Machine-learned estimates follow: all values approximate what the named method would give, and none is a calculation or measurement. Some random noise has been added.

[ML-hybrid DFT (HSE06)] The binding energy (positive if they attract) (between neutral defects) for As on P's site next to interstitial Cl in zinc-blende GaP (F-43m) is about -0.3 eV.
Here the binding energy E_b for neutral defects (positive = bound) for a defect pair of a vacancy on the boron sublattice and a manganese-for-boron substitution in zinc-blende boron nitride is given by ML-hybrid DFT (HSE06) as about 2.4 eV.
For reference, the ML-hybrid DFT (HSE06) binding energy (positive if they attract) (between neutral defects) for As on O's site next to C on O's site in β-Ga2O3 (C2/m) is 0.1 eV.
We consider a vacancy of S next to interstitial Ru in 2H-WS2 (P63/mmc), for which the ML-hybrid DFT (HSE06) binding energy (positive if they attract) (between neutral defects) is 2.1 eV.
Property: pair binding energy for neutral pair from neutral constituents (positive = bound); system: the V_O–Bi_O complex in monoclinic hafnia; ML-hybrid DFT (HSE06) value: about 3.8 eV.
ML-hybrid DFT (HSE06) | a complex of substitutional Co on the Ge site and a W interstitial in quartz-type GeO<sub>2</sub> | binding energy for neutral defects (> 0 is attractive) | about 6.0 eV
We report the ML-hybrid DFT (HSE06) pairing energy (neutral defects, energy cost of separating the pair) for a zinc–lithium defect pair (Zn_Ga–Li_Ga) in CuAu-I ordered In0.5Ga0.5As (ordered alloy structure) as 0.4 eV.
Method: ML-hybrid DFT (HSE06); property: E$_{bind}$ for neutral pair from neutral constituents (energy released on pairing); structure: the S$_\text{Se}$–Si$_\text{Se}$ pair in 2H-tungsten diselenide; value: about 0.20 eV.
For Si on Hf's site next to interstitial Ta in monoclinic HfO2 (P21/c), ML-hybrid DFT (HSE06) gives the binding energy of the complex (neutral pair from neutral constituents, > 0 is attractive) as 4.0 eV.
Based on ML-hybrid DFT (HSE06), the binding energy (positive if they attract) (between neutral defects) for the Be_{B}–Te_{As} complex in cubic AsB (F-43m) is estimated at about 2.6 eV.
For a system consisting of Bi on As's site next to interstitial H in CuAu-I ordered InGaAs2 (P-4m2, an ordered alloy), the ML-hybrid DFT (HSE06) binding energy Eb (isolated defects minus complex) for neutral defects is about 0.3 eV.
Here the binding energy (positive if they attract) (between neutral defects) for a pair made of interstitial boron and tin substituting for hafnium (Bᵢ–Sn_Hf) in m-HfO₂ is given by ML-hybrid DFT (HSE06) as about 1.0 eV.
Our ML-hybrid DFT (HSE06) estimate of the association energy (positive if bound) for neutral defects for the (S(As)–Scᵢ) defect complex in zinc-blende BAs is 0.8 eV.
The ML-hybrid DFT (HSE06) prediction for the complex binding energy (positive means attraction) for neutral defects of As on Zn's site next to interstitial B in zinc-blende ZnS (F-43m) is 3.2 eV.
The ML-hybrid DFT (HSE06) E_bind (energy released on pairing) for neutral defects for the N_i–Ni_i pair in ZnTe (F-43m, #216) is about 2.6 eV.
Evaluating the complex binding energy (neutral defects, isolated defects minus complex) for a Ga vacancy defect neighboring interstitial Pt in wurtzite GaN with ML-hybrid DFT (HSE06) gives 7.91 eV.
The ML-hybrid DFT (HSE06) pair binding energy for neutral pair from neutral constituents (positive if bound) for a gold–hydrogen defect pair (Auᵢ–Hᵢ) in alpha-Al₂O₃ is 3.4 eV.
